1. HfGa15FeCu18Au (R3m): ML-r²SCAN formation energy per atom -0.1 eV atom⁻¹
2. Re3B on ZnO(10-10): ML-r2SCAN with HSE06 band edges (remark: this method failed a lab check) electron injection barrier 0.0 eV
3. CuSbS₃ (R-3, No. 148), Mg_Cu center, defect formation energy minimized over growth conditions: ML-r2SCAN+rVV10 with HSE06 band edges (remark: further charges may be stable) energy of defect formation with the Fermi level at the gap centre 0.1 eV
4. monolayer MoSe₂/ZrTe₂: ML-r2SCAN+rVV10 with HSE06 band edges (remark: this method failed a lab check) electron injection barrier 1.2 eV
5. ScGa/GaN(0001) contact: ML-r2SCAN with HSE06 band edges (remark: this method failed a lab check) electron injection barrier 0.6 eV
6. SrAu4ZnAl2 (R-3m): ML-r²SCAN estimated energy gap 0.0 eV
7. KTi₄Se₅ (R-3m, No. 166), neutral V_Se center, selenium chemical potential at its upper limit: ML-r²SCAN defect formation energy 3.8 eV
8. Rh(001)/Al₂O₃(100) (β-gallia type): ML-r2SCAN+rVV10 with HSE06 band edges electron injection barrier 2.9 eV
9. Pnnm FeSe₂(010) on top of P6₃/mmc InGaO₃(0001): ML-r2SCAN+rVV10 (remark: this method failed a lab check) interface separation energy 0.9 J m-2
10. amorphous Al₂O₃ covered by PdTa: ML-r²SCAN (remark: a learned potential made the glass) work of separation with slabs frozen at the interface geometry 1.8 J m-2
11. Ca₂P₂S₆ (R-3, No. 148), V_Ca center: ML-HSE06 (remark: further charges may be stable) donor level (+/0) above Ev 0.5 eV
12. LaAl0.5Sc0.5O3/LaScO3 on La0.5Y0.5Al0.5Lu0.5O3(001): an ML model of a dielectric-dependent hybrid + spin-orbit coupling (remark: this method failed a lab check) conduction band offset Ec(LaScO₃) − Ec(LaAl₀.₅Sc₀.₅O₃) -0.1 eV